| Crystal | Space group | Functional | Modulus of elasticity in shear [GPa] |
|---|---|---|---|
| Zn3Ag3As4Pd2 | R3m, rhombohedral | ML-r²SCAN | 19.9 |
| OsIr2 | I4/mmm | ML-r²SCAN+rVV10 | 249 |
| HfVAl2 | P4/mmm | ML-r²SCAN | 74 |
| AgAuInSi | P3m1, trigonal | ML-r²SCAN | 23.6 |